Surrogate-model predictions

## inverse perovskite Ti3InN (100)/monoclinic NdSe2 (100)
ML-predicted r²SCAN+rVV10 results
remark: this method failed a lab check: work of separation
interfacial work of separation: 2.4 J m⁻²

## TiSi2 (021) (Cmcm)/rhombohedral Sr2NI (0001)
ML-predicted r²SCAN+rVV10 results
remark: this method failed a lab check: work of separation
interfacial work of separation: 0.2 J m⁻²

## tetragonal Mo3B2 (110)/cubic TiN (100)
ML-predicted r²SCAN+rVV10 results
interfacial work of separation: 3.5 J m⁻²

## trigonal PtSe2 (0001)/rhombohedral Sb (01-15)
ML-predicted r²SCAN+rVV10 results
interfacial work of separation: 0.3 J m⁻²

## body-centered cubic Nb (100)/H-phase Ti2AlN (0001)
ML-predicted r²SCAN+rVV10 results
interfacial work of separation: 4 J m⁻²

## trigonal Sc2C (0001)/tetragonal Sn (110)
ML-predicted r²SCAN+rVV10 results
interfacial work of separation: 2.5 J m⁻²

## hexagonal CdS (11-20)/orthorhombic InSbS3 (001)
ML-predicted r²SCAN+rVV10 results
interfacial work of separation: 0.2 J m⁻²

## hexagonal YSi2 (11-20)/hexagonal PtSn (10-10)
ML-predicted r²SCAN+rVV10 results
interfacial work of separation: 1.2 J m⁻²

## face-centered cubic Rh (111)/tetragonal SrHCl (001)
ML-predicted r²SCAN+rVV10 results
remark: this method failed a lab check: work of separation
interfacial work of separation: 0.7 J m⁻²

## orthorhombic Pt3Ge2 (100)/hexagonal NiSb (10-10)
ML-predicted r²SCAN+rVV10 results
interfacial work of separation: 2 J m⁻²

## orthorhombic AlGaN2 (010) [wurtzite (10-10)]/hexagonal K3Bi (0001)
ML-predicted r²SCAN+rVV10 results
interfacial work of separation: 1.1 J m⁻²

## cubic AuZn (110)/zircon GdVO4 (100)
ML-predicted r²SCAN+rVV10 results
remark: this method failed a lab check: work of separation
interfacial work of separation: 0.7 J m⁻²

## Pm-3m CoGa(111) on Cmcm Nb2B3(010)
ML-predicted r²SCAN+rVV10 results
interfacial work of separation: 5.1 J m⁻²

## Cmcm YSi(010) on Pmmn Cu3Al(001)
ML-predicted r²SCAN+rVV10 results
interfacial work of separation: 2.7 J m⁻²

## CsCl-type TiRe (100)/tetragonal Ba2CaWO6 (001)
ML-predicted r²SCAN+rVV10 results
remark: this method failed a lab check: work of separation
interfacial work of separation: 3 J m⁻²

## cubic C (111)/rhombohedral RbNdS2 (10-11)
ML-predicted r²SCAN+rVV10 results
interfacial work of separation: 0.6 J m⁻²

## hexagonal Mg (10-10)/CsCl-type YAg (110)
ML-predicted r²SCAN+rVV10 results
interfacial work of separation: 2 J m⁻²

## B1 MgO (100)/tetragonal SrAu2O4 (100)
ML-predicted r²SCAN+rVV10 results
interfacial work of separation: 1 J m⁻²

## R-3m Pt2Te3(0001) on Cmcm TiSi2(021)
ML-predicted r²SCAN+rVV10 results
interfacial work of separation: 0.7 J m⁻²

## TiN(001) on TaSi2(0001) (C40 structure)
ML-predicted r²SCAN+rVV10 results
remark: this method has passed no lab check, and failed one on pairs that react
interfacial work of separation: 2.4 J m⁻²

## trigonal Zr5Te6 (10-10)/trigonal La2O3 (0001)
ML-predicted r²SCAN+rVV10 results
remark: this method failed a lab check: work of separation
interfacial work of separation: 1.1 J m⁻²

## tetragonal MnIr (110)/hexagonal Mg (10-10)
ML-predicted r²SCAN+rVV10 results
interfacial work of separation: 3.1 J m⁻²

## hexagonal Co (10-11)/B1 LaBi (100)
ML-predicted r²SCAN+rVV10 results
interfacial work of separation: 2.1 J m⁻²

## hexagonal WC (10-11)/orthorhombic Ir3Si4 (100)
ML-predicted r²SCAN+rVV10 results
interfacial work of separation: 4 J m⁻²

## hexagonal Ru (10-11)/hexagonal Nb3S4 (10-10)
ML-predicted r²SCAN+rVV10 results
interfacial work of separation: 2.6 J m⁻²

## hexagonal Hf (10-11)/cubic SrTl (110)
ML-predicted r²SCAN+rVV10 results
interfacial work of separation: 2.1 J m⁻²

## tetragonal Ti4O5 (100)/tetragonal LaOF (001)
ML-predicted r²SCAN+rVV10 results
remark: this method failed a lab check: work of separation
interfacial work of separation: 1.6 J m⁻²

## cubic TiN (100)/cubic RuGe (100)
ML-predicted r²SCAN+rVV10 results
remark: this method failed a lab check: work of separation
interfacial work of separation: 2.1 J m⁻²

## orthorhombic ScGe (010)/zircon-type HfSiO4 (100)
ML-predicted r²SCAN+rVV10 results
remark: this method failed a lab check: work of separation
interfacial work of separation: 1 J m⁻²

## hexagonal Ti2AlC (0001)/MAX-phase Zr2InN (0001)
ML-predicted r²SCAN+rVV10 results
interfacial work of separation: 3.8 J m⁻²

## Cmmm Nb5B6(010) on P4/mbm Mo3B2(100)
ML-predicted r²SCAN+rVV10 results
interfacial work of separation: 6.1 J m⁻²

## P213 RuSi(100) on Fm-3m ThO2(111)
ML-predicted r²SCAN+rVV10 results
interfacial work of separation: 1.4 J m⁻²